Estimates, from a fitted model

# ML-estimated Debye temperature [K]; ML-estimated average volume per atom [Å³]; ML-estimated polycrystalline Young's modulus [GPa]
NaIn0.75Sc0.25O2: 481 12.09 149
La3Ni2B2N2.7P0.2: 322 14.57 161
Sr8Ga13.46Si32.54: 370 20.2 100
SrPt4In12: 212 22.6 90
AuHoSi: 302 19.51 144
YCdSn: 258 25.1 93
CeCu2Ga2: 279 17.94 105
CaRhGe3: 269 19.09 84
Nd1.94Ga0.06Hf2O7: 455 13.64 232
Cs4EuP2S8: 164 31.2 24.1
NaCo2I5: 116 33.0 16.6
La0.5Gd0.5: 154 34.9 44.1
La(SnCo)2: 293 20.2 123
YbSc: 170 32.0 39.0
ScCo4Pt4: 312 14.04 214
GeMoP3O11: 444 12.83 85
Dy3Co4Sn13: 265 21.4 114
KNiI3: 126 34.1 19.1
CuBaTe2 [I-42d]: 192 29.8 51
KBi: 127 39.1 20.7
Ca2Ti2Sb2F2O: 284 18.36 97
Y2Ga8Ru: 334 18.22 131
Mn2.5Ni2Sn0.5: 342 13.52 146
SnPt2: 222 17.88 138
LaSr0.33Ba0.67NiO4: 363 13.71 149
LaRh2S2: 315 17.87 136
hexagonal Ta0.05Mo0.95B2 [P6/mmm, #191]: 750 8.47 445
rhombohedral Sr3CoRhS6 [R-3c, #167]: 273 21.9 76
Cu1.93Ag0.07ZnSnSe4: 246 23.1 66
Nb0.73V0.27: 285 17.08 98
ScCr2: 419 15.52 125
HfScNbCoF: 307 16.24 161